At the ML-r2SCAN+rVV10 level, P4/nmm SnO(001) on P63mc AlN(10-10) shows a dipole potential step across the interface of -0.47 eV.